Rough figures, taken from calculations and perturbed at random

Q: What does approximate DFT-HSE06 give for aluminum at the gallium position adjacent to magnesium at the gallium position in β-Ga2O3?
A: The association energy ((Al_Ga–Mg_Ga)^0 from Al_Ga^0 + Mg_Ga^0, positive if bound) is -0.01 eV.

Q: What does approximate DFT-HSE06 give for fluorine at the oxygen position adjacent to hafnium at the aluminum position in theta-Al2O3 [#12]?
A: The association energy (EF = Ev + Eg/2, positive if bound) is -0.55 eV.